Within ML-HSE, ZnZrN in C2/m is found to have a predicted energy gap of 0.00 eV.